Estimates, from a fitted model

compound | ML-estimated shear modulus [gigapascals]
V5InB2: 112
Li2CdGeTe4: 10.8
Ti2AlC0.34N0.66: 122
Ba0.96K0.04Fe2As2: 37.9
B2Sn2Y: 52
ZrMnSb0.08P0.92: 93
Fe0.95Si0.05: 80
ReRu2I4Br6: 7.7
K2Ca2Mo3O12 (P2_12_12_1, no. 19): 17.6
Y2Te2O7: 41.1
Mn3Ga2(SiO4)3: 84
Ni2GeS4: 38.6
Ca0.6La1.4CoO4: 67
CdTiCo2Sb2: 50
aluminum monosulfide (AlS): 21.3
TaNbRh2O8: 90